Machine-learning estimates, not calculations

[surrogate HSE06] monoclinic HfO2, Lu on Hf's site next to Re on Hf's site (remark: shallow levels aren't counted): transition level above valence band (-1/-2) = 5.06 eV
[estimated HSE06] α-quartz SiO2, vacancy on the Si sublattice next to the Br_O substitutional defect (remark: shallow levels aren't counted): thermodynamic charge transition level (-2/-3) from the valence band = 6.1 eV